Estimated by a model fitted to DFT

{"formula": "zinc blende ZnS", "case": "migration of the As interstitial, charge state 0", "xc": "ML-hybrid DFT (HSE06)", "migration barrier [eV]": 0.72}
{"formula": "orthorhombic YF3", "case": "Ga–vacancy pair moving on the F sublattice, charge state -1", "xc": "ML-estimated DFT (r2SCAN)", "migration barrier [eV]": 2.35}
{"formula": "rock salt ZrN", "case": "P–vacancy pair moving on the N sublattice", "xc": "ML-predicted DFT (r2SCAN)", "migration barrier [eV]": 4.08}
{"formula": "tetragonal SnO", "case": "S–vacancy pair moving on the O sublattice, charge state 0", "xc": "ML-predicted DFT (r2SCAN)", "migration barrier [eV]": 1.96}
{"formula": "SiC", "sg": "F-43m", "case": "Re migration by the interstitial mechanism, 3C, charge +1", "xc": "surrogate hybrid DFT (HSE06)", "migration barrier [eV]": 2.43}
{"formula": "fluorite-type NiSi2", "case": "Ag–vacancy pair moving on the Ni sublattice", "xc": "ML-estimated DFT (r2SCAN)", "migration barrier [eV]": 3.45}
{"formula": "polar orthorhombic HfO2", "case": "migration of the In interstitial, charge state +3", "xc": "estimated DFT (r2SCAN)", "migration barrier [eV]": 2.09}
{"formula": "α-quartz GeO2", "case": "migration of the Se interstitial, charge state 0", "xc": "ML-estimated hybrid DFT (HSE06)", "migration barrier [eV]": 1}
{"formula": "rutile TiO2", "case": "migration of the Cr interstitial, charge state +6", "xc": "ML-estimated DFT (r2SCAN)", "migration barrier [eV]": 0.89}
{"formula": "rhombohedral LiTaO3", "case": "migration of the Si interstitial, charge state +4", "xc": "estimated DFT (r2SCAN)", "migration barrier [eV]": 2.62}
{"formula": "MgO", "sg": "Fm-3m", "case": "Re migration by the interstitial mechanism, rock-salt, charge 0", "xc": "estimated hybrid DFT (HSE06)", "migration barrier [eV]": 1.09}
{"formula": "C", "sg": "Fd-3m", "case": "Se migration by the interstitial mechanism, diamond-cubic, charge 0", "xc": "estimated DFT (r2SCAN)", "migration barrier [eV]": 4.56}
{"formula": "CdTe", "case": "O–vacancy pair moving on the Te sublattice, charge state 0", "xc": "ML-DFT (r2SCAN)", "migration barrier [eV]": 1.71}
{"formula": "ZnSe", "case": "migration of the W interstitial, charge state +1", "xc": "ML-DFT (r2SCAN)", "migration barrier [eV]": 0.97}
{"formula": "hcp Ti", "case": "Mn–vacancy pair moving on the Ti sublattice", "xc": "ML-estimated DFT (r2SCAN)", "migration barrier [eV]": 0.72}
{"formula": "rutile SnO2", "case": "Be–vacancy pair moving on the Sn sublattice, charge state -6", "xc": "estimated hybrid DFT (HSE06)", "migration barrier [eV]": 1.82}
{"formula": "bulk 2H-MoS2", "case": "migration of the Nb interstitial, charge state +2", "xc": "ML-predicted hybrid DFT (HSE06)", "migration barrier [eV]": 1.6}
{"formula": "ZnTe", "case": "migration of the Be interstitial, charge state +2", "xc": "ML-predicted hybrid DFT (HSE06)", "migration barrier [eV]": 0.55}
{"formula": "GaP", "case": "migration of the Mn interstitial, charge state +3", "xc": "surrogate DFT (r2SCAN)", "migration barrier [eV]": 1.23}
{"formula": "Si", "case": "migration of the C interstitial, charge state -2", "xc": "estimated DFT (r2SCAN)", "migration barrier [eV]": 0.64}
{"formula": "ZnO", "sg": "P63mc", "case": "P migration by the vacancy mechanism, wurtzite, on O's site, paired with a vacancy of O, charge +1", "xc": "ML-predicted DFT (r2SCAN)", "migration barrier [eV]": 1.71}
{"formula": "YOF", "sg": "R-3m", "case": "Si migration by the interstitial mechanism, rhombohedral, charge -2", "xc": "surrogate DFT (r2SCAN)", "migration barrier [eV]": 2.11}
{"formula": "α-quartz SiO2", "case": "migration of the Te interstitial, charge state 0", "xc": "ML-DFT (r2SCAN)", "migration barrier [eV]": 0.58}
{"formula": "zinc blende BAs", "case": "migration of the Sb interstitial, charge state +3", "xc": "estimated hybrid DFT (HSE06)", "migration barrier [eV]": 2.63}